1. Pb5O6 (#14): ML-r2SCAN and r2SCAN+rVV10 static dielectric constant 22.6
2. MgAlF5 (#20): ML-r2SCAN meta-GGA static dielectric constant 5.23
3. Ca2GaAlO5 (Ima2): ML-r2SCAN+U static dielectric constant 12.4
4. Br2O5 (#14): ML-r2SCAN meta-GGA static dielectric constant 12.6
5. Y2OTeF2 (#29): ML-r2SCAN meta-GGA static dielectric constant 15.5
6. Sr2P2O7 (#15): ML-r2SCAN and HSE06 static dielectric constant 7.5
7. Ba3Cr2PdPt2O14 (#63): ML-r2SCAN meta-GGA static dielectric constant 12.1
8. Bi2PdO5 (Cmc21): ML-r2SCAN meta-GGA static dielectric constant 34.6
9. Sr3YIrO6 (#167): ML-r2SCAN meta-GGA static dielectric constant 13.3
10. Al(SO3)F (#2): ML-r2SCAN+U and HSE06 static dielectric constant 5.89
11. Ag6HgBr8 (Fm-3m): ML-r2SCAN and r2SCAN+rVV10 static dielectric constant 11.5
12. FeCrO3 (#148): ML-r2SCAN+U and HSE06 static dielectric constant 15.8
13. ordered Zn0.5Cd0.5O (#123): ML-r2SCAN0 static dielectric constant 25.0
14. SrSn2S5 (#56): ML-r2SCAN and r2SCAN+rVV10 static dielectric constant 12.6
15. Sr2LaTaO6 (#121): ML-r2SCAN meta-GGA static dielectric constant 29.7
16. Hf3GeO8 (#121): ML-HSE06 hybrid DFT static dielectric constant 23.2
17. Zn15SnTa8N24 (P1): ML-r2SCAN meta-GGA static dielectric constant 14.5
18. Cs2Rb4Hg3F12 (P21/c): ML-r2SCAN meta-GGA static dielectric constant 9.7
19. Ba5Cu2O8 (#139): ML-r2SCAN meta-GGA static dielectric constant 17.3
20. HgAs2 (#33): ML-r2SCAN meta-GGA static dielectric constant 18.2
21. Ca2YU2ReO9 (#2): ML-r2SCAN+U and HSE06 static dielectric constant 19.4
22. NaTi2(PO4)3 (#166): ML-r2SCAN+U and HSE06 static dielectric constant 14.8
23. Sr5Gd8Zn4O21 (#87): ML-r2SCAN and HSE06 static dielectric constant 20.2
24. Mg3CrN4 (#31): ML-r2SCAN meta-GGA static dielectric constant 10.8
25. Ca2HfVO6 (#2): ML-r2SCAN meta-GGA static dielectric constant 47.9
26. Ti2O2H3 (Cc): ML-r2SCAN+U and HSE06 static dielectric constant 15.9
27. Ba2Hf3O8 (#12): ML-r2SCAN meta-GGA static dielectric constant 15.4
28. CrNbO4 (#63): ML-r2SCAN+U, with HSE06's ε∞ static dielectric constant 12.5
29. Sr3Ag2Sc2O5Se2 (#139): ML-r2SCAN and PBEsol+U static dielectric constant 28.6
30. Ba2AgO2Cl (#166): ML-r2SCAN meta-GGA static dielectric constant 8.7
31. Ba6Mg8S15 (#87): ML-r2SCAN and PBEsol+U static dielectric constant 15.1
32. KLiCu6S4 (R-3m): ML-r2SCAN+rVV10 static dielectric constant 9.3